Machine-learning estimates for possibly hypothetical materials.

Compound; Symmetry; Functional; Spin-orbit-corrected formation energy per atom [eV atom⁻¹]
NiSc5Zn2; Pbam; ML-DFT (r2SCAN); -0.29
Ta4Nb3Zn2GaP; P-3m1, trigonal; ML-DFT (r2SCAN); -0.35
Ta2V11; R-3m; ML-DFT (r2SCAN); 0.01
Bi12ZnO20; I23, cubic; ML-DFT (r2SCAN); -1.06